Surrogate-model predictions

Within ML-estimated r2SCAN+rVV10, the tetragonal FePd (101)/tetragonal ZrS (001) interface is found to have a work of separation W_sep of 1.41 J m-2.

Within ML-estimated r2SCAN+rVV10, the tetragonal WB (001)/cubic RuAl (110) interface is found to have a work of separation W_sep of 5 J m-2.

Within ML-estimated r2SCAN+rVV10, the orthorhombic GeSe (001)/tetragonal Ba4As2O (001) interface is found to have a work of separation W_sep of 1.1 J m-2.

Within ML-estimated r2SCAN+rVV10, the hexagonal Ti (0001)/tetragonal CoGa3 (111) interface is found to have a work of separation W_sep of 3.79 J m-2.

the L12 VIr3 (100)/orthorhombic Ta3N5 (110) interface was studied in ML-estimated r2SCAN+rVV10 (remark: this method failed a lab check: work of separation), where its work of separation W_sep equals 3.35 J m-2.

the rhombohedral Ti5Al2C3 (0001)/orthorhombic Rb2S3 (110) interface was studied in ML-estimated r2SCAN+rVV10 (remark: this method failed a lab check: work of separation), where its work of separation W_sep equals 1.95 J m-2.

Within ML-estimated r2SCAN+rVV10, the B2 ErMg (111)/cubic LaSb (100) interface is found to have a work of separation W_sep of 1.56 J m-2.

Ca(111) on TiO2-ended SrTiO3(001) (cubic perovskite structure) was studied in ML-estimated r2SCAN+rVV10 (remark: this method failed a lab check: a work of adhesion's change between two substrates), where its work of separation W_sep equals 2.44 J m-2.

Within ML-estimated r2SCAN+rVV10, the tetragonal TiAl3 (112)/orthorhombic TiSi (110) interface is found to have a work of separation W_sep of 2.66 J m-2.

Within ML-estimated r2SCAN+rVV10, the cubic Laves phase PrPt2 (111)/trigonal SiO2 (10-10) interface (remark: this method failed a lab check: work of separation) is found to have a work of separation W_sep of 3.3 J m-2.

P-421c Pd4Se(110) on P-6m2 LiPd(10-10) was studied in ML-estimated r2SCAN+rVV10, where its work of separation W_sep equals 2.88 J m-2.

the cubic YP (100)/AuCu3-type TmIn3 (100) interface was studied in ML-estimated r2SCAN+rVV10, where its work of separation W_sep equals 1.27 J m-2.

Within ML-estimated r2SCAN+rVV10, the hexagonal VB2 (10-12)/fcc Au (110) interface is found to have a work of separation W_sep of 3.17 J m-2.

P-3m1 Ti2O(0001) on Pa-3 PdAs2(111) was studied in ML-estimated r2SCAN+rVV10, where its work of separation W_sep equals 3.74 J m-2.

Within ML-estimated r2SCAN+rVV10, the trigonal Ag2F (10-10)/orthorhombic InGaN2 (100) [wurtzite (11-20)] interface (remark: this method failed a lab check: work of separation) is found to have a work of separation W_sep of 1.83 J m-2.

the tetragonal WSi2 (110)/trigonal Pd3P2S8 (0001) interface was studied in ML-estimated r2SCAN+rVV10 (remark: this method failed a lab check: work of separation), where its work of separation W_sep equals 0.63 J m-2.